Surrogate-model predictions

compound; functional; remark; work of interfacial separation [J m⁻²]
SrCN₂ (112̄0)/GaAs (110) interface; ML-r²SCAN+rVV10; -; 0.8
Zr₂InN (0001)/CuGaSe₂ (101) interface; ML-r²SCAN+rVV10; this method failed a lab check: work of separation; 2.83
ThTe (110)/TiRu (100) interface; ML-r²SCAN+rVV10; -; 3.47
NbP (001)/Pt (111) interface; ML-r²SCAN+rVV10; -; 5.52
SrHg (110)/NdOCl (001) interface; ML-r²SCAN+rVV10; this method failed a lab check: work of separation; 0.51
Pt (100)/SrS₂ (001) interface; ML-r²SCAN+rVV10; this method failed a lab check: work of separation; 2.79
Pt₃Ge₂ (100)/Pt₂Si₃ (0001) interface; ML-r²SCAN+rVV10; -; 3.08
Nb₃Sn (110)/NiSi₃P₄ (102) interface; ML-r²SCAN+rVV10; this method failed a lab check: work of separation; 4.62
Fm-3m AcH2(110) on Pm-3m SrMg(110); ML-r²SCAN+rVV10; -; 1.2
Al (100)/AgGaS₂ (103) interface; ML-r²SCAN+rVV10; this method failed a lab check: work of separation; 1.3
P63mc ZnO(11-20) on Fm-3m Na2O(110); ML-r²SCAN+rVV10; -; 1.1
I4/mcm Mo2B(101) on I4/mmm BaO2(001); ML-r²SCAN+rVV10; this method failed a lab check: work of separation; 4.29
Ti₂N (111)/Tm (0001) interface; ML-r²SCAN+rVV10; -; 3.24
Nb₃S₄ (101̄0)/ZnWO₄ (010) interface; ML-r²SCAN+rVV10; this method failed a lab check: work of separation; 1.18
AlN (101̄0)/RuP₂ (001) interface; ML-r²SCAN+rVV10; -; 2.39
Cmcm NiB(010) on Fd-3m MgRh2O4(100); ML-r²SCAN+rVV10; this method failed a lab check: work of separation; 2.62